* Y4Ge2Te2Pd4Pt (Pmmn): ML-r2SCAN+rVV10 average imaginary part of the interband relative permittivity (800–2500 nm) 17
* Sr-La-Au compound SrLa5Au6 (Cmmm, no. 65): ML-r²SCAN average imaginary part of the interband relative permittivity (800–2500 nm) 25
* Zr7Mo5 (Cmmm): ML-r²SCAN average imaginary part of the interband relative permittivity (800–2500 nm) 51
* copper palladium selenide (Cu2PdSe4) (Imma, no. 74): ML-r²SCAN average imaginary part of the interband relative permittivity (800–2500 nm) 33
* Ga15Bi8Sb4As2O (P3, no. 143): ML-r2SCAN+rVV10 average imaginary part of the interband relative permittivity (800–2500 nm) 14
* Mg4RhAsGe2 (P-6m2, no. 187): ML-r²SCAN average imaginary part of the interband relative permittivity (800–2500 nm) 12
* La2AgAu (Pmc21): ML-r²SCAN average imaginary part of the interband relative permittivity (800–2500 nm) 47
* CaPW3 (Pnma, no. 62): ML-r²SCAN average imaginary part of the interband relative permittivity (800–2500 nm) 30